Rough figures, taken from calculations and perturbed at random

F on O's site next to interstitial H in wurtzite BeO [P63mc] was studied in approximate HSE (remark: some electrons of F_O–H_i(-4) may be the host's own; F_O–H_i(-4) may not be converged; some electrons of F_O(-3) may be the host's own), where its E_bind for F_O′′′ + Hᵢ′ ⇌ (F_O-Hᵢ)′′′′ (positive if bound) equals -0.07 eV. La_Hf-Sr_Hf in ordered Hf₀.₅Zr₀.₅O₂ [Pc, #7] (alloy in an ordered configuration) was studied in approximate HSE (remark: the host may rearrange around La_Hf–Sr_Hf(+2); the host may rearrange around La_Hf(+1); the host may rearrange around Sr_Hf(+1)), where its E_bind for La_Hf• + Sr_Hf• ⇌ (La_Hf-Sr_Hf)•• (positive if bound) equals 0.13 eV. C_Si-Feᵢ in diamond cubic Si [Fd3̄m, #227] was studied in approximate HSE, where its E_bind for p-type limit, EF = Ev (positive if bound) equals -0.1 eV. Mo_In-N_O in bixbyite In₂O₃ [Ia3̄, #206] was studied in approximate HSE (remark: the host may rearrange around Mo_In–N_O(+4)), where its E_bind for Mo_In••• + N_O• ⇌ (Mo_In-N_O)•••• (positive if bound) equals 0.56 eV. Al_Ga-Beᵢ in hexagonal GaN was studied in approximate HSE, where its E_bind for neutral pair from neutral constituents (positive if bound) equals -0.25 eV. Within approximate HSE, O_N-Hᵢ in sinoite (Si₂N₂O) is found to have an E_bind for O_N• + Hᵢ′ ⇌ (O_N-Hᵢ)× (positive if bound) of 2.98 eV. Ta_W-Hᵢ in 2H-WS₂ was studied in approximate HSE, where its E_bind for Ta_W′ + Hᵢ• ⇌ (Ta_W-Hᵢ)× (positive if bound) equals 1.05 eV. Within approximate HSE, W on In's site next to Zn on Ga's site in InGaZnO4 [P2/m] (an ordered alloy) (remark: W_In(+3) may not be converged) is found to have an E_bind for W_In••• + Zn_Ga′ ⇌ (W_In-Zn_Ga)•• (positive if bound) of 1.04 eV. C_Al-C_O in alpha-Al₂O₃ [R3̄c, #167] was studied in approximate HSE (remark: the host may rearrange around C_Al–C_O(+7); C_Al–C_O(+7) may not be converged; C_O(+6) may not be converged; a level of C_Al–C_O may be missing), where its E_bind for C_Al• + C_O•••••• ⇌ (C_Al-C_O)••••••• (positive if bound) equals 0.74 eV. Al_B-Va_B in hexagonal BN was studied in approximate HSE (remark: Al_B–v_B(-2) has rearranged away from the named sites; v_B can rearrange into a lower defect), where its E_bind for Al_B× + Va_B′′ ⇌ (Al_B-Va_B)′′ (positive if bound) equals 2.48 eV. Si_C-Sn_C in diamond (C) was studied in approximate HSE, where its E_bind for Si_C× + Sn_C× + 2 h⁺ ⇌ (Si_C-Sn_C)•• (positive if bound) equals -0.73 eV. Within approximate HSE, Zn_Ga-Va_Ga in cubic GaAs (remark: Zn_Ga–v_Ga can rearrange into a lower defect; v_Ga can rearrange into a lower defect) is found to have an E_bind for n-type limit, EF = Ec (positive if bound) of -1.09 eV.